Estimates, from a fitted model

For each compound: ML-estimated energy gap [electronvolts]; ML-estimated atomic volume [Å³]; ML-estimated Debye temperature [K]; ML-estimated formation enthalpy [eV/atom]
Sb4Nb2O11 = 2.7, 14.1, 352, -2.02
ordered CsRbCl3 = 3.7, 37, 124, -1.91
Cd0.2Ga0.8Sb0.59Te0.41 = 0.9, 29, 223, -0.32
Mg0.392Co0.098Fe0.483Ti0.027O = 2.4, 10.1, 565, -2.14
Bi1.88Gd0.12Se3 = 0.50, 28, 174, -0.40
RbScP2S6 = 2.7, 25, 216, -1.09
Ba0.6Zn0.4LiSb = 0.9, 26, 258, -0.85
K3Mn2Br7 = 4.4, 31, 166, -1.65
RbInTe2O6 = 3.9, 16.9, 248, -1.51
Al0.6B5.4P = 3.0, 9.4, 1117, -0.37
Ga5C3N = 1.6, 12.4, 498, 0.03
Cu0.5Si0.2Ge0.8Pb1.75S4 = 1.6, 23, 204, -0.53
K2CuGeTe4 = 0.80, 32, 158, -0.58
Ga0.6In0.4Se = 1.4, 26, 194, -0.65
Sr2LaMg4P5 = 1.6, 24, 392, -1.18
Sn2Sb3Se3I3Cl4 = 1.6, 31, 146, -0.57
N2Bi2PbO9 = 3.1, 14.1, 221, -0.76
Sr0.05Eu0.95ErCuS3 = 1.9, 21, 267, -1.93
Ge0.74Sn0.26S = 1.4, 22, 249, -0.41
Ni0.3Cu0.7Al2O4 = 2.6, 9.4, 680, -2.76
Ba2YAlTe5 = 1.5, 35, 179, -1.53
BiV(IrO4)2 = 1.0, 12.0, 369, -1.37
K2LiBr2I (Pnma) = 5.8, 33, 166, -1.84
CuAl1.94Ga0.06O4 (Fd-3m) = 2.8, 9.4, 692, -2.69
Tl2LaP2S5.25Hf1.75 = 1.4, 24, 209, -1.30
AgHfN2 = 1.8, 12.9, 341, -0.85
Sn0.16Ca0.84S = 2.9, 23, 374, -2.09
Sc2TeS2 = 1.4, 24, 301, -1.92
In3ReO8 (P21/c) = 2.5, 11.9, 419, -1.78
Rb2Te0.75Se0.25Cl6 = 2.5, 29, 163, -1.36
Al2As4Eu3 = 0.78, 26, 256, -1.18
Rb2Ga2Se5 = 2.1, 30, 164, -1.01